Estimates for ideal, clean interfaces

{"formula": "hexagonal YSi2(11-20) with a γ-Ni(111) overlayer", "xc": "estimated r²SCAN+rVV10", "W_sep [J/m^2]": 3.36}
{"formula": "orthorhombic Rh2O3(100) with an orthorhombic Pd2B(101) overlayer", "xc": "estimated r²SCAN+rVV10", "remark": "this method failed a lab check: work of separation", "W_sep [J/m^2]": 2.63}
{"formula": "hexagonal Co(0001) with a hexagonal Nb2AlC(0001) overlayer", "xc": "estimated r²SCAN+rVV10", "W_sep [J/m^2]": 5.07}
{"formula": "Fm-3m Rh2P(111) on I4/mmm Sr4P2O(110)", "xc": "estimated r²SCAN+rVV10", "remark": "this method failed a lab check: work of separation", "W_sep [J/m^2]": 1.09}
{"formula": "tetragonal ZnF2(110) with a hexagonal WN(10-10) overlayer", "xc": "estimated r²SCAN+rVV10", "remark": "this method failed a lab check: work of separation", "W_sep [J/m^2]": 0.9}
{"formula": "P4/mmm NbRu(101) on P6/mmm LaCu2(10-11)", "xc": "estimated r²SCAN+rVV10", "W_sep [J/m^2]": 2.82}
{"formula": "hexagonal Mg(0001) with a L12 VRh3(100) overlayer", "xc": "estimated r²SCAN+rVV10", "W_sep [J/m^2]": 3.52}
{"formula": "cubic PrB6(111) with a CaF2-type NiSi2(111) overlayer", "xc": "estimated r²SCAN+rVV10", "W_sep [J/m^2]": 1.57}